Machine-learning estimates, not calculations

[ML-predicted r²SCAN+rVV10] tetragonal Sn(110) on top of cubic Dy2O3(110) (remark: this method failed a lab check: work of separation): work of interfacial separation = 0.88 J/m2
[ML-predicted r²SCAN+rVV10] cubic BaMoO3(100) on top of orthorhombic BiTi8O7(010): work of interfacial separation = 1.43 J/m2
[ML-predicted r²SCAN+rVV10] α-Ti3AlC2(0001) on top of tetragonal Hf2Ge(112): work of interfacial separation = 3.84 J/m2
[ML-predicted r²SCAN+rVV10] P4/nmm Ba2OTe(001) on R-3m NaLuS2(0001): work of interfacial separation = 0.4 J/m2
[ML-predicted r²SCAN+rVV10] B2 TbMg(110) on top of orthorhombic PtGe2(101): work of interfacial separation = 2.66 J/m2
[ML-predicted r²SCAN+rVV10] fcc Rh(110) on top of C15 ScNi2(110): work of interfacial separation = 5.32 J/m2
[ML-predicted r²SCAN+rVV10] Cd(0001) on KCl(001) (rock salt structure) (remark: this method failed a lab check: a work of adhesion's change between two substrates): work of separation (WoS) = 0.28 J/m2
[ML-predicted r²SCAN+rVV10] Fd-3m HfW2(100) on Fd-3m YRh2(110): work of interfacial separation = 4.88 J/m2
[ML-predicted r²SCAN+rVV10] TaN(11-20) (P-6m2) on top of cubic PrB6(111): work of interfacial separation = 3.08 J/m2
[ML-predicted r²SCAN+rVV10] trigonal Ti2O(01-11) on top of cubic Fe(110): work of interfacial separation = 4.16 J/m2
[ML-predicted r²SCAN+rVV10] P4/mbm Ta3B2(111) on P4mm BaTiO3(110) (remark: this method failed a lab check: work of separation): work of interfacial separation = 2.08 J/m2
[ML-predicted r²SCAN+rVV10] Cmcm TaB(001) on Fm-3m LaS(100): work of interfacial separation = 2.54 J/m2